Formula  Space group  Case  Method  Remark  Result
monoclinic BaAs2O6  C2/c, #15  Hg_As center, growth conditions most conducive to defect formation  ML-r2SCAN with HSE06 band edges  further charges may be stable  formation energy with Fermi level in mid gap 3.76 eV
Y3GaTe6  Cmc21  N on Te's site, in the growth that favours it most  ML-r2SCAN with HSE06 band edges  further charges may be stable  formation energy with Fermi level in mid gap 1.73 eV
CaYAgTeS2  Cmcm  Y vacancy, in the growth that favours it most  ML-r2SCAN+rVV10 with HSE06 band edges  further charges may be stable  formation energy with Fermi level in mid gap 1.38 eV
cubic Ga3AlP4  P-43m, #215  Ga_i center, growth conditions most conducive to defect formation  ML-r2SCAN with HSE06 band edges  further charges may be stable  formation energy with Fermi level in mid gap 3.31 eV
orthorhombic Ge11S14  Amm2, #38  v_S center  an ML model of the study of a defect (r2SCAN+rVV10, against HSE06's band edges)  further charges may be stable  defect's formation energy in mid-gap, under the growth that favours it 1.03 eV
tetragonal Ag2ZnSnTe4  I-4, #82  Na_Zn center, growth conditions most conducive to defect formation  ML-r2SCAN+rVV10 with HSE06 band edges  further charges may be stable  formation energy with Fermi level in mid gap 0.60 eV
monoclinic RaSeO3  P21/m, #11  P_i center  an ML model of the study of a defect (r2SCAN, against HSE06's band edges)  further charges may be stable  defect's formation energy in mid-gap, under the growth that favours it 5.16 eV
orthorhombic Cd2ZnS3  Imm2, #44  F_S center  an ML model of the study of a defect (r2SCAN, against HSE06's band edges)  further charges may be stable  defect's formation energy in mid-gap, under the growth that favours it 0.53 eV
cubic Cd7ZnTe8  F-43m, #216  K_i center  an ML model of the study of a defect (r2SCAN+rVV10, against HSE06's band edges)  further charges may be stable  defect's formation energy in mid-gap, under the growth that favours it 0.92 eV
GeO2  I41/amd  Sb on Ge's site, in the growth that favours it most  ML-r2SCAN with HSE06 band edges  further charges may be stable  formation energy with Fermi level in mid gap -0.38 eV
orthorhombic Na2SeS4  Pnma, #62  Na_Se center, growth conditions most conducive to defect formation  ML-r2SCAN with HSE06 band edges  further charges may be stable  formation energy with Fermi level in mid gap 1.83 eV
cubic Zn3BeSe4  P-43m, #215  Na_Zn center, growth conditions most conducive to defect formation  ML-r2SCAN with HSE06 band edges  further charges may be stable  formation energy with Fermi level in mid gap 0.49 eV
tetragonal Al3Ga7Sb3P7  I-42m, #121  P_i center, growth conditions most conducive to defect formation  ML-r2SCAN with HSE06 band edges  further charges may be stable  formation energy with Fermi level in mid gap 3.17 eV
orthorhombic Al2SeS2  Immm, #71  Si_Al center, growth conditions most conducive to defect formation  ML-r2SCAN with HSE06 band edges  further charges may be stable  formation energy with Fermi level in mid gap 0.75 eV
orthorhombic Ca3NdP3  Pnma, #62  v_Nd center, growth conditions most conducive to defect formation  ML-r2SCAN with HSE06 band edges  further charges may be stable  formation energy with Fermi level in mid gap 2.89 eV
LaOF  R-3m  Hf on La's site, in the growth that favours it most  ML-r2SCAN with HSE06 band edges  further charges may be stable  formation energy with Fermi level in mid gap -0.42 eV
hexagonal In3PO4  P63, #173  Au_O center, growth conditions most conducive to defect formation  ML-r2SCAN with HSE06 band edges  further charges may be stable  formation energy with Fermi level in mid gap 1.51 eV
monoclinic Ag2CdSiSe2S2  C2, #5  Mg_i center, growth conditions most conducive to defect formation  ML-r2SCAN with HSE06 band edges  further charges may be stable  formation energy with Fermi level in mid gap 2.40 eV
rhombohedral As2Te3  R-3m, #166  H_i center  an ML model of the study of a defect (r2SCAN+rVV10, against HSE06's band edges)  further charges may be stable  defect's formation energy in mid-gap, under the growth that favours it 1.48 eV
tetragonal Cd2SnGeP4  I-4, #82  Li_Cd center, growth conditions most conducive to defect formation  ML-r2SCAN with HSE06 band edges  further charges may be stable  formation energy with Fermi level in mid gap 0.43 eV
LiInO2  P63/m  interstitial O, in the growth that favours it most  ML-r2SCAN with HSE06 band edges  further charges may be stable  formation energy with Fermi level in mid gap 2.22 eV
orthorhombic Ga2AlN3  Imm2, #44  Fe_Ga center, growth conditions most conducive to defect formation  ML-r2SCAN with HSE06 band edges  further charges may be stable  formation energy with Fermi level in mid gap 1.40 eV
trigonal Ba3P2S8  P-3m1, #164  v_S center, growth conditions most conducive to defect formation  ML-r2SCAN+rVV10 with HSE06 band edges  further charges may be stable  formation energy with Fermi level in mid gap 0.92 eV
monoclinic BaAl2As2  P21/c, #14  As_Al center, growth conditions most conducive to defect formation  ML-r2SCAN+rVV10 with HSE06 band edges  further charges may be stable  formation energy with Fermi level in mid gap 1.46 eV